Machine-learning estimates, not calculations

ML-estimated HSE06 gives interstitially diffusing Ti carrying total charge +4 in SiC (4H) a hopping barrier for long-range diffusion of 2.64 eV.
ML-r2SCAN predicts that Sn(Si) diffusing via V(Si) in C54 TiSi2 has a diffusion barrier of 1.14 eV.
ML-r2SCAN predicts that the +2 state of interstitial C atoms in HfO2 (monoclinic) has a kinetic barrier to long-range diffusion of 1.44 eV.
surrogate r2SCAN gives H_Si with a neighbouring V_Si [-1] in Si (diamond-cubic) a migration energy of 1.84 eV.